Estimates for ideal, clean interfaces

ML-estimated r2SCAN+rVV10 predicts that LiO(0001) [P6_3/mmc] covered by MoSi2(101) [I4/mmm] (remark: this method failed a lab check: work of separation) has a W_sep of 1.1 J m⁻².
ML-estimated r2SCAN+rVV10 gives Al(100) [Fm-3m] covered by YB4(110) [P4/mbm] a W_sep of 2.7 J m⁻².
ML-estimated r2SCAN+rVV10 predicts that Al(001) on LiCl(110) (rock salt structure) (remark: this method failed a lab check: a work of adhesion's change between two substrates) has a W_sep of 0.3 J m⁻².
ML-estimated r2SCAN+rVV10 gives CsICl2(11-20) [R-3m] covered by ThOTe(001) [P4/nmm] a W_sep of 0.2 J m⁻².
ML-estimated r2SCAN+rVV10 predicts that CdAs2O6(10-10) [P-31m] covered by PdCoO2(01-15) [R-3m] (remark: this method failed a lab check: work of separation) has a W_sep of 1.8 J m⁻².
ML-estimated r2SCAN+rVV10 predicts that P6/mmm TiB2(10-11) on Pm-3m LiTl(110) has a W_sep of 1.9 J m⁻².
ML-estimated r2SCAN+rVV10 gives SrZnF4(001) [I4_1/a] covered by KH(100) [Fm-3m] a W_sep of 0.5 J m⁻².
ML-estimated r2SCAN+rVV10 gives Pb(111)/B2O3(01−11) (remark: this method failed a lab check: a work of adhesion's change between two substrates) a W_sep of 0.3 J m⁻².
ML-estimated r2SCAN+rVV10 predicts that Fm-3m Au(100) on P6/mmm YCo5(10-10) has a W_sep of 3.1 J m⁻².
ML-estimated r2SCAN+rVV10 gives Ca2AsI(10-14) [R-3m] covered by CdZnTe2(001) [P-4m2] [zincblende (100)] a W_sep of 0.7 J m⁻².
ML-estimated r2SCAN+rVV10 gives La2O3(0001) [P-3m1] covered by ScAl3(100) [Pm-3m] (remark: this method failed a lab check: work of separation) a W_sep of 1.3 J m⁻².
ML-estimated r2SCAN+rVV10 predicts that CuGaSe2(101) [I-42d] covered by WS2(0001) [P6_3/mmc] has a W_sep of 0.2 J m⁻².
ML-estimated r2SCAN+rVV10 gives BaSnO3(100) [Pm-3m] covered by YPt3(100) [Pm-3m] (remark: this method failed a lab check: work of separation) a W_sep of 3.2 J m⁻².
ML-estimated r2SCAN+rVV10 predicts that Fm-3m Pb(100) on Fm-3m Fe3Al(110) has a W_sep of 1.8 J m⁻².
ML-estimated r2SCAN+rVV10 gives 4H SiC(10-10) covered by TiS2(0001) [P-3m1] a W_sep of 1.1 J m⁻².
ML-estimated r2SCAN+rVV10 gives YGa2(10-11) [P6/mmm] covered by MoB2(10-14) [R-3m] a W_sep of 2.8 J m⁻².
ML-estimated r2SCAN+rVV10 predicts that KLaO2(10-14) [R-3m] covered by TmOI(001) [P4/nmm] has a W_sep of 0.4 J m⁻².
ML-estimated r2SCAN+rVV10 predicts that Pnma ZrPtGe(100) on Fm-3m KBr(110) (remark: this method failed a lab check: work of separation) has a W_sep of 0.7 J m⁻².
ML-estimated r2SCAN+rVV10 gives VNi3(001) [I4/mmm] covered by Ta(100) [Im-3m] a W_sep of 4.8 J m⁻².
ML-estimated r2SCAN+rVV10 predicts that Imm2 Cu2GeTe3(010) on Pnnm InS(010) (remark: this method failed a lab check: work of separation) has a W_sep of 0.6 J m⁻².
ML-estimated r2SCAN+rVV10 gives PbBrF(001) [P4/nmm] covered by HfTe3(001) [P2_1/m] (remark: this method failed a lab check: work of separation) a W_sep of 0.2 J m⁻².
ML-estimated r2SCAN+rVV10 gives I41/amd HfSiO4(100) on R-3m CuRhO2(10-14) a W_sep of 1 J m⁻².
ML-estimated r2SCAN+rVV10 predicts that SrCl2(110) [Fm-3m] covered by NiAl(110) [Pm-3m] (remark: this method failed a lab check: work of separation) has a W_sep of 0.4 J m⁻².
ML-estimated r2SCAN+rVV10 predicts that YSe(100) [Fm-3m] covered by CuAl2(110) [I4/mcm] has a W_sep of 1.6 J m⁻².